At the ML-r²SCAN+rVV10 level, diindium pentatelluride (space group Cc) shows a cohesive energy of 2.79 eV/atom. At the ML-r²SCAN+rVV10 level, Fm3̄m PaN(111)/P6₃/mmc NiAs(101̄0) shows a contact potential of -1.57 eV. At the ML-r²SCAN with HSE06 band edges level, the Li interstitial in tantalum pentoxide (space group C2/c) (remark: further charges may be stable) shows a transition level below conduction band (+1/0) of 0.14 eV. At the ML-r2SCAN meta-GGA level, SrNiCuP₂O₈ (space group P1̄) shows a distance to the next valence band of its spin of 0.056 eV. According to ML-r²SCAN+SOC, K8Be8AsP7 (space group P63/mmc) has a valence spin splitting coefficient α of 0.0000 eV Å. At the ML-r²SCAN with HSE06 band edges level, a B vacancy in chalcopyrite CuBTe₂ (growth conditions giving the lowest defect formation energy) (remark: further charges may be stable) shows a formation energy with Fermi level at valence band top (charge -1) of 1.05 eV. At the ML-r2SCAN meta-GGA level, AlZnLa₃O₇ (space group P6₃) shows a Young's modulus of 129 GPa. At the ML-r2SCAN meta-GGA level, AgHF₄ (space group P1̄) shows a vibrational free energy (600 K) of -54 meV/atom. According to ML-r2SCAN meta-GGA, tellurium trioxide (space group Fd3̄m) has a cohesive energy of 3.57 eV/atom. According to ML-r2SCAN meta-GGA, K₃AgS₂O₈ (space group P1̄) has a distance to the next conduction band of 2.23 eV. At the ML-r²SCAN+SOC level, Sc₂Br₂Cl (space group C2/m) shows a valence spin splitting coefficient α of 0.0000 eV Å. At the ML-r2SCAN meta-GGA level, Sn₃GaPd₄Sr₂ (space group P4̄m2) shows an interband ε2 (1 eV) of 31.0. At the ML-r²SCAN+rVV10 shifted to the HSE06 gap level, C16H13FN2O3 (space group Cc) shows a refractive index at long wavelengths of 1.80. At the ML-HSE06+D3 level, SnSi3C4 (space group Pm-3) shows a predicted least direct gap of 2.38 eV. According to ML-r2SCAN meta-GGA, Mg₄CdSi₃ (space group P4/mmm) has a sunlight absorbed by an opaque piece of 41.8 %. According to ML-r2SCAN meta-GGA, Zn₉Au₂Mg₃ (space group Immm) has a daylight through a 10 nm film of 18.6 %.